ML estimates for known or invented materials (not first-principles results)

## Li/BeTe (110)
ML-r2SCAN results
interfacial energy: -3.08 J/m²

## Mg20.6Si20.6O52.9N5.9 glass
ML-r2SCAN results
remark: a learned potential made the glass
per-atom formation energy: -2.72 eV per atom

## SrBiO(PrO3) (space group Pnma), (001) surface, from the bulk band edges
ML-HSE06 results
remark: 4f levels left out
VBM depth below vacuum: 5.28 eV

## AgIn4AlTe8 (space group P-42m), at a temperature of 300 K
ML-r2SCAN+rVV10 results
isotopically pure lattice thermal conductivity: 1.78 W/(m K)

## α-In2Se3 monolayer (tetrahedral In down) on a Ru (0001) electrode
ML-r2SCAN+rVV10 results
unrelaxed separation energy per unit area: 2.20 J/m²

## Na2MgSi2S6 (space group Cc)
ML-r2SCAN results
electron band mass: 0.94 m_0

## film of CuAlSe2 (110) (I-42d) on CdZnTe2 (100) (P-4m2) [zincblende (110)]
ML-r2SCAN+rVV10 with HSE06 band edges results
valence band discontinuity ΔEv (positive if higher in CuAlSe2): -0.24 eV

## Cs3LiAu2Bi2 (space group C2/m)
ML-HSEsol results
estimated band gap Eg: 1.38 eV

## TlPaO3 (space group Pm-3m)
ML-PBEsol results
shear modulus: 61 GPa

## La-Nb-Bi-O glass (cation ratio La:Nb:Bi = 45:33:22)
ML-r2SCAN+rVV10 results
remark: a learned potential made the glass
energy of formation ΔEf: -3.02 eV per atom

## amorphous Ge64Ti19Hf10Se7 oxide
ML-r2SCAN+rVV10 results
remark: a learned potential made the glass
energy of formation ΔEf: -2.19 eV per atom

## amorphous Si46Ta35Y19 oxynitride with 67% N
ML-r2SCAN with HSE06's shift results
remark: a learned potential made the glass; this method failed a lab check
estimated Tauc gap: 3.41 eV

## WSSe monolayer (S side down) on a Cu (100) electrode
ML-r2SCAN+rVV10 results
unrelaxed separation energy per unit area: 0.96 J/m²

## Sc3MoO7 (space group C222_1)
ML-r2SCAN+U results
electron band mass: 1.36 m_0

## CdAl2Se4 (space group P-42m)
ML-r2SCAN+rVV10 results
ΔEf: -0.92 eV per atom

## Ge2MoF8 (space group P-1)
ML-r2SCAN+U results
valence-band hole effective mass: 5.3 m_0